Estimated by a model fitted to DFT

Task: estimate the ML-predicted r2SCAN+rVV10 result for rhombohedral PdCoO2(01-12)/orthorhombic Cu2GeTe3(010).
Answer: work of separation 1.1 J m-2

Q: What does ML-predicted r2SCAN+rVV10 give for Pnma CoB(110) on Fm-3m Co2MnSn(100)?
A: The work of separation is 4.7 J m-2.

Q: What does ML-predicted r2SCAN+rVV10 give for cubic PtAl(110)/rhombohedral LiPb(11-20)?
A: The work of separation is 2.1 J m-2.

Q: What does ML-predicted r2SCAN+rVV10 give for the Mo-terminated MoB2(0001)–Cu(001) interface (remark: this method has passed no lab check, and failed one on pairs that react)?
A: The work of separation is 4.2 J m-2.

Task: estimate the ML-predicted r2SCAN+rVV10 result for wurtzite-stannite Cu2MgSiSe4(110)/tetragonal ZrO2(101).
Answer: work of separation 0.5 J m-2

Task: estimate the ML-predicted r2SCAN+rVV10 result for orthorhombic SrCaSi(100)/cubic CaSe(100).
Answer: work of separation 0.6 J m-2

Q: What does ML-predicted r2SCAN+rVV10 give for hexagonal TaSi2(0001)/1T-PdTe2(0001)?
A: The work of separation is 1.5 J m-2.

Task: estimate the ML-predicted r2SCAN+rVV10 result for tetragonal BaNb4O6(001)/orthorhombic PdSe2(001) (remark: this method failed a lab check: work of separation).
Answer: work of separation 1.1 J m-2

Q: What does ML-predicted r2SCAN+rVV10 give for fcc Co(110)/tetragonal MnIr(110)?
A: The work of separation is 4.6 J m-2.

Q: What does ML-predicted r2SCAN+rVV10 give for cubic NaF(100)/fluorite-type RaF2(111)?
A: The work of separation is 0.7 J m-2.

Q: What does ML-predicted r2SCAN+rVV10 give for tetragonal CuAl2(110)/cubic SrMg(110)?
A: The work of separation is 1.8 J m-2.

Task: estimate the ML-predicted r2SCAN+rVV10 result for tetragonal Bi2O2Te(103)/cubic CsAu(110).
Answer: work of separation 0.6 J m-2

Task: estimate the ML-predicted r2SCAN+rVV10 result for CsCl-type TmTl(110)/hexagonal Co(0001).
Answer: work of separation 3 J m-2

Q: What does ML-predicted r2SCAN+rVV10 give for orthorhombic CuTe(001)/hexagonal PbI2(0001) [4H polytype] (remark: this method failed a lab check: work of separation)?
A: The work of separation is 0.2 J m-2.